La3Co7Si9Tc14 [C2/m, #12]; ML-r2SCAN; Fermi-level spin polarization magnitude: 0.7 %
CaYAgSi [P4mm, #99]; ML-r2SCAN; plasma frequency along the direction where it is lowest: 2.80 eV
ordered ZnTe0.5S0.5 [Cm, #8], native tellurium interstitial, growth conditions giving the lowest defect formation energy; ML-r2SCAN+rVV10 with HSE06 band edges (remark: further charges may be stable); formation energy at the VBM for charge state +2: 2.30 eV
ordered Ba5.25Ca0.75ScSn [P4/mmm, #123]; ML-r2SCAN; D_calc: 3.77 g/cm³
Ti2CuO4 [I41/a, #88]; ML-r2SCAN; TD: 497 K
Mg2RhIr [P4/mmm]; ML-r2SCAN; max. plasma freq.: 7.43 eV
In9Sn2Bi [P4/mmm, #123]; ML-r2SCAN; second-order elastic constant C11: 51 GPa
Ca15CdGe16O48(10-1) slab [Cm, #8]; ML-r2SCAN; predicted electronic band gap of the surface: 2.40 eV